# Properties predicted by machine learning (not calculations)

When a neutral vacant Bi site (VBi) in Ti2Bi2Sr2OSe2 (I4/mmm, #139) (Bi-rich) is calculated with ML-r²SCAN, the formation energy E_f is 1.30 eV.

We ran ML-r²SCAN on a neutral vacant Rh site (VRh) in Rh2Pd3CoMn3Hf3 (Pmmm, #47) (Rh-rich) and found that its formation energy E_f is 2.42 eV.

When a neutral vacant Ni site (Va_Ni) in Ni6V7 (R-3m, #166) (Ni-rich) is calculated with ML-r²SCAN, the formation energy E_f is 2.35 eV.

We ran ML-r²SCAN on a neutral Mg vacancy in MgAu2Al2 (C2/m) (Mg-rich) and found that its formation energy E_f is 1.37 eV.